{"formula": "C8H7N9O8", "sg": "P-1, No. 2", "xc": "ML-r²SCAN", "isotopically pure average lattice thermal conductivity at 300 K (r2SCAN, BTE) [W/(m K)]": 1.52}
{"formula": "Th3IrS8 bilayer", "xc": "ML-r2SCAN+rVV10", "remark": "this method failed a lab check", "work of separation [J/m²]": 0.360}
{"formula": "In(101) bonded to MgF2(101)", "xc": "ML-r2SCAN+rVV10 with HSE06 band edges", "electron injection barrier [eV]": 2.68}
{"formula": "Si2SeS3", "sg": "P-1, No. 2", "xc": "ML-r2SCAN+rVV10", "elastic shear modulus [GPa]": 7.9}
{"formula": "Zn3N2O8", "sg": "Cmce, No. 64", "xc": "ML-r2SCAN0", "static relative permittivity": 9.5}
{"formula": "Ca5Ga2As6 (calcium gallium arsenide)", "sg": "Pbam, No. 55", "case": "substitutional O impurity at the As site", "xc": "ML-r2SCAN with HSE06 band edges", "remark": "further charges may be stable", "donor level (1+/0) above E_v [eV]": 0.29}
{"formula": "Sr0.5Ca0.5SnO3/SrZrO3 on LSAT(001)", "xc": "an ML model of a dielectric-dependent hybrid + SOC", "remark": "this method failed a lab check", "ΔE_v (Sr0.5Ca0.5SnO3 relative to SrZrO3) [eV]": -0.34}
{"formula": "LaAsSe", "sg": "Pnma", "case": "neutral As vacancy, As-rich", "xc": "ML-r2SCAN+rVV10", "ΔE_f [eV]": 1.49}
{"formula": "La2MnPtO6", "sg": "C2/m", "xc": "ML-r2SCAN+U", "effective hole mass [m0]": 2.12}
{"formula": "W3P4", "sg": "Cmmm", "xc": "ML-PBEsol", "estimated band gap [eV]": 0.00}
{"formula": "NaP7 (sodium phosphide)", "sg": "I4_1/acd, No. 142", "case": "at 300 kelvin", "xc": "ML-r²SCAN", "isotopically pure lattice thermal conductivity [W/(m K)]": 0.68}
{"formula": "CaInGeN3", "sg": "C222_1, No. 20", "xc": "ML-r2SCAN+rVV10", "compression modulus [GPa]": 133}